README: all listed values are machine-learned estimates of what the stated method would give and should not be cited as calculations or measurements. Some random noise has been added.

As for NiAl(110) deposited over N impurities at 1.2e15 cm⁻² on Mn5Si3-type Ti5Si3(10-10) (remark: not checked against measurements), the impurity-modified work of separation with surrogate r2SCAN comes out at 1.2 J/m2.
With surrogate HSE06, the pair binding energy for O on the As sublattice directly beside a single F atom replacing As in In0.5Ga0.5As, with In and Ga in alternate (001) planes (the real alloy is mostly random) (remark: all defects neutral) is about 0.2 eV.
Surrogate r2SCAN+rVV10 separation energy per unit area (after relaxation, impurity kept on the side that minimizes the energy) for the Cd(0001)/Mo-ended cubic perovskite-type SrMoO3(001) boundary decorated with 2.1 atoms of F per square nanometre (remark: this method has passed no lab check, and failed one on pairs that react): 0.9 J/m2.
According to surrogate r2SCAN, the relaxed separation energy per unit area for Ir(111) on MgWO4(010) (wolframite structure) with 2.9 atoms of S per square nanometre where the two meet (remark: not checked against measurements) equals about 0.1 J/m².
With exchange and correlation described by surrogate r2SCAN+rVV10, the interfacial work of separation for the interface between Ag(111) and rock salt-type TiN(001) containing 1/2 ML of Cl (remark: this method has passed no lab check, and failed one on pairs that react) is 1.05 J/m2.
Surrogate r2SCAN | a film of Ag(111) on Ta-ended tungsten carbide-type TaN(0001) with 11.5 N atoms per square nanometre at the interface (remark: not checked against measurements) | interfacial work of separation | 0.44 J/m2
The surrogate r2SCAN result for the relaxed work of separation of the Tl(0001)/Ti-ended 211 MAX-type Ti2AlC(0001) junction incorporating 5.5 C atoms per square nanometre (remark: not checked against measurements) is 1.4 J/m2.
The table lists the surrogate HSE06 pair binding energy for a single C atom replacing O and Ru at an interstitial site in adjacent positions in the ZnO (P63mc) lattice (remark: all defects neutral) as 4.05 eV.
The entry for a defect pair in ZnS with an interstitial Co atom next to Li occupying one Zn site records the surrogate HSE06 neutral-pair binding energy (positive when the pair is more stable than its separate neutral parts) as about 3.3 eV.
For reference, the surrogate r2SCAN dopant segregation energy (best interface site relative to the semiconductor interior, negative if the interface is preferred) for Se on a host lattice site at the interface between Er5Si3 (Mn5Si3 type) and Si(111) (remark: an idealized interface) is -4.14 eV.
[surrogate HSE06] The pair binding energy for a single Ru interstitial next to an extra H atom between lattice sites in germanium (remark: all defects neutral) is 2.1 eV.
For the Cr_Ge substitutional defect next to Nb on the Ge sublattice in Ge (remark: all defects neutral), surrogate HSE06 gives the defect-defect binding energy as 2.1 eV.
Surrogate HSE06 neutral-pair binding energy (positive when the pair is more stable than its separate neutral parts) for Si2N2O (Cmc21) containing the As-on-O substitution and substitutional Ga on the N site as nearest neighbours: about 1.54 eV.
The trapping energy (energy released when the neutral cluster binds one more neutral interstitial) that surrogate HSE06 assigns to the vacancy-centred ZnV cluster in germanium after capturing an extra Mo atom between lattice sites is 2.78 eV.
Surrogate r2SCAN+rVV10 predicts the interfacial work of separation (both surfaces relaxed, impurity retained by the one that binds it more strongly) for Ag(111) on HfO2(001) (baddeleyite structure) with 6.3 atoms of B per square nanometre where the two meet (remark: this method failed a lab check: a work of adhesion's change between two substrates) to be about 0.81 J/m².
Note on an extra Ni atom between lattice sites at the interface of SiGe(001) with an overlayer of YS (remark: an idealized interface): interface segregation energy with surrogate r2SCAN is -0.7 eV.
